{"formula": "orthorhombic SrZrO₃(001) deposited on cubic GaSb(100), coincidence cell 2", "xc": "ML-r2SCAN+rVV10 with HSE06 band edges", "valence band offset of SrZrO₃ with respect to GaSb [eV]": -4.09}
{"formula": "Im-3m Li(110) on P21/c BaO2H2(001)", "xc": "ML-r2SCAN+rVV10 with HSE06 band edges", "remark": "this method failed a lab check", "n-type Schottky barrier [eV]": 1.17}
{"formula": "Rb₂GeSiH₆", "sg": "R3̄m, no. 166", "case": "(0001) slab", "xc": "ML-r2SCAN meta-GGA", "VBM depth below vacuum [eV]": 3.41}
{"formula": "Na₂Ca₄(O₂)₅", "sg": "P2₁/c, no. 14", "case": "(100) slab", "xc": "ML-r2SCAN meta-GGA", "VBM depth below vacuum [eV]": 4.01}
{"formula": "CuGa₅", "sg": "Cmmm, no. 65", "xc": "ML-r2SCAN meta-GGA", "plasma energy [eV]": 9.61}
{"formula": "AgScZrSe4", "sg": "Imma", "xc": "ML-r2SCAN+rVV10", "effective mass of electrons [m0]": 0.36}
{"formula": "Sc₆Sn₂O", "sg": "P3̄m1, no. 164", "case": "(011̄1) slab", "xc": "ML-r2SCAN+rVV10", "work function [eV]": 3.56}
{"formula": "SrHf0.5Ti0.5O3/PbSnO3 on KTa0.25Nb0.75O3(001)", "xc": "an ML model of a dielectric-dependent hybrid + spin-orbit coupling", "remark": "this method failed a lab check", "valence band offset of SrHf₀.₅Ti₀.₅O₃ with respect to PbSnO₃ [eV]": -0.71}
{"formula": "Ta5As4 on ZnO(0001)", "xc": "ML-r2SCAN with HSE06 band edges", "remark": "this method failed a lab check", "n-type Schottky barrier [eV]": -0.62}
{"formula": "CdMgI₄", "sg": "P2/m, no. 10", "xc": "ML-r2SCAN+rVV10", "estimated energy band gap [eV]": 2.71}
{"formula": "a-Al₀.₇₃Y₀.₁₇Si₀.₀₇Sc₀.₀₃O₁.₅₃₅", "xc": "ML-HSE06 hybrid DFT", "remark": "a learned potential made the glass", "estimated band gap E_g including band-tail states [eV]": 5.35}
{"formula": "CaTeO₄Hg·2H₂O", "sg": "Cmcm, no. 63", "case": "(001) slab, from the bulk band edges", "xc": "ML-HSE06 hybrid DFT", "VBM depth below vacuum [eV]": 6.98}
{"formula": "orthorhombic Sc₂Se₃(001) deposited on hexagonal MoSe₂(0001)", "xc": "ML-r2SCAN+rVV10 with HSE06 band edges", "valence band offset of Sc₂Se₃ with respect to MoSe₂ [eV]": 0.17}
{"formula": "Sc₃Lu electrode on amorphous HfO₂", "xc": "ML-r2SCAN meta-GGA", "remark": "a learned potential made the glass", "work of adhesion W_ad for rigid separation [J/m2]": 4.36}
{"formula": "largely disordered Ti₃Ni electrode on amorphous ZrO₂, with 4.5 interfacial O atoms per nm²", "xc": "ML-r2SCAN meta-GGA", "remark": "a learned potential made the glass; this method failed a lab check", "effective work function [eV]": 3.64}
{"formula": "Gd3O4", "sg": "C2/m", "xc": "ML-r2SCAN meta-GGA", "ΔE_f [eV per atom]": -3.52}
{"formula": "NiZrAl₂O₆", "sg": "P31m, no. 157", "case": "(101̄0) slab, from the bulk band edges", "xc": "ML-r2SCAN meta-GGA", "VBM depth below vacuum [eV]": 5.96}
{"formula": "Ca₂LaYSb₂Te₂", "sg": "P4/nmm, no. 129", "xc": "ML-HSE06 hybrid DFT", "estimated energy band gap [eV]": 0.05}
{"formula": "Y₂GaAg₂Sn₆Pd₃", "sg": "I4/mmm, no. 139", "case": "(101) slab", "xc": "ML-r2SCAN+rVV10", "surface energy [J/m2]": 0.97}
{"formula": "MgP₂", "sg": "C2/c, no. 15", "case": "substitutional Cr impurity at the Mg site", "xc": "ML-HSE06 hybrid DFT", "remark": "further charges may be stable", "transition level ε(0/+1) measured from the VBM [eV]": 0.37}
{"formula": "Tm₆NpO₁₂", "sg": "R3̄, no. 148", "xc": "ML-r2SCAN meta-GGA", "remark": "without LO-TO splitting", "highest phonon wavenumber at q = 0 (without LO–TO splitting) [cm⁻¹]": 720}
{"formula": "rhombohedral Bi₂Se₃(0001) deposited on Au₂HgSiTe₄(001) [I4̄2m]", "xc": "ML-r2SCAN+rVV10 with HSE06 band edges", "valence band offset of Bi₂Se₃ with respect to Au₂HgSiTe₄ [eV]": -0.94}
{"formula": "In₀.₇₅Al₀.₂₅P–GaP₀.₅Sb₀.₅ heterointerface on InP(001)", "xc": "ML-HSE06 + spin-orbit coupling", "remark": "this method failed a lab check", "conduction band offset of GaP₀.₅Sb₀.₅ with respect to In₀.₇₅Al₀.₂₅P [eV]": 0.09}
{"formula": "crystalline Ti₃BaN₄ electrode on amorphous HfO₂", "xc": "ML-r2SCAN meta-GGA", "remark": "a learned potential made the glass", "work of adhesion W_ad for rigid separation [J/m2]": 2.05}